Estimated by a model fitted to DFT

With estimated HSE06, we obtain for a defect pair of an interstitial Cu atom and an O-site vacancy in α-quartz SiO<sub>2</sub> in P3<sub>2</sub>21 a complex binding energy (V<sub>O</sub><sup>0</sup> + Cu<sub>i</sub><sup>0</sup> -> (V<sub>O</sub>-Cu<sub>i</sub>)<sup>0</sup>, positive means attraction) of 1.78 eV.